amorphous Zr55La22Hf16Si7 oxide
functional: ML-r2SCAN with HSE06's shift
remark: a learned potential made the glass; this method failed a lab check
predicted Tauc gap: 5.27 eV

amorphous AlPOxNy (Al:P = 90:10, O:N = 23:77)
functional: ML-r2SCAN with HSE06's shift
remark: a learned potential made the glass; this method failed a lab check
predicted Tauc gap: 4.12 eV